Surrogate-model predictions for materials that may not exist (not first-principles results)

When the RbLiO$_{2}$(20-1) surface (C2/m) (from the bulk band edges) is calculated with ML-r2SCAN, the ionization potential is 2.85 eV.
We ran ML-r2SCAN on the BaAl$_{2}$Ge$_{2}$O$_{8}$(0001) surface (P-3) (from the bulk band edges) and found that its ionization potential is 5.53 eV.
When the LiH$_{2}$F$_{3}$(210) surface (Pnma) (from the bulk band edges) is calculated with ML-HSE06, the ionization potential is 10.68 eV.
When the MnMoO$_{4}$(010) surface (P2/c) (from the bulk band edges) is calculated with ML-r2SCAN+U, the ionization potential is 5.90 eV.
When the (20-1) surface of ZrScVCoN4 (Cm) (from the bulk band edges) is calculated with ML-r2SCAN, the ionization potential is 3.62 eV.
We ran ML-r2SCAN on the SrLi$_{2}$GeO$_{4}$(010) surface (P2$_{1}$/c) (from the bulk band edges) and found that its ionization potential is 5.97 eV.
We ran ML-HSE06 on the La$_{2}$Si$_{2}$O$_{7}$(100) surface (C2/c) (from the bulk band edges) and found that its ionization potential is 7.31 eV.
When the Ba$_{3}$SiSe(001) surface (Pnma) (from the bulk band edges) is calculated with ML-HSE06, the ionization potential is 2.00 eV.
When the CaCuO$_{2}$(131) surface (C2/m) (from the bulk band edges) is calculated with ML-HSE06, the ionization potential is 5.08 eV.
When the BiPdSbO$_{6}$(11-24) surface (P-31c) (from the bulk band edges) is calculated with ML-r2SCAN, the ionization potential is 6.66 eV.
We ran ML-HSE06 on the Mg$_{4}$P$_{6}$OK$_{12}$(100) surface (I-43m) (from the bulk band edges) and found that its ionization potential is 2.29 eV.
When the (100) surface of RaVO3Cl (Pnma) (from the bulk band edges) is calculated with ML-r2SCAN, the ionization potential is 6.28 eV.